Crystal; Symmetry; Theory; Surface energy σ [J/m2]
(113)-oriented Ag5IrPa surface; P4/mmm; ML-r²SCAN; 1.19